Surrogate-model predictions

Crystal & System & Method & Migration barrier [eV] \\
\hline
cadmium telluride & interstitial Ta ($\mathrm{Ta_{i}}$) diffusion, q=+5 & ML-DFT (r2SCAN) & 1.6 \\